Surrogate-model predictions

With surrogate r2SCAN+rVV10, we obtain for the interface between CuPd(110) and ZrC(001) (rock salt type) (remark: this method has passed no lab check, and failed one on pairs that react) a work of separation W_sep of 2.8 J m-2. Calculations on P-3m1 Sc2C(0001) on Fm-3m NiSi2(111) with surrogate r2SCAN+rVV10 yield a work of separation W_sep of 3.2 J m-2. Calculations on Im-3m Cr(111) on Fm-3m Rb2O(111) with surrogate r2SCAN+rVV10 (remark: this method failed a lab check: work of separation) yield a work of separation W_sep of 0.4 J m-2. With surrogate r2SCAN+rVV10, we obtain for a film of monoclinic Pt₃Si(101̄) on monoclinic LaTaO₄(001) (remark: this method failed a lab check: work of separation) a work of separation W_sep of 1.6 J m-2. Calculations on a film of hexagonal MnAs(101̄0) on rhombohedral MoS₂(0001) with surrogate r2SCAN+rVV10 (remark: this method failed a lab check: work of separation) yield a work of separation W_sep of 0.3 J m-2. Calculations on a film of cubic LuRh₂(100) on monoclinic CuAl(112̄) with surrogate r2SCAN+rVV10 yield a work of separation W_sep of 3.9 J m-2. Calculations on a film of monoclinic LaTaO₄(001) on palmierite-type Sr₃V₂O₈(011̄2) with surrogate r2SCAN+rVV10 yield a work of separation W_sep of 1.9 J m-2. Calculations on P-3m1 SrMg2Bi2(10-11) on Pbcn AlTaO4(010) with surrogate r2SCAN+rVV10 yield a work of separation W_sep of 1 J m-2.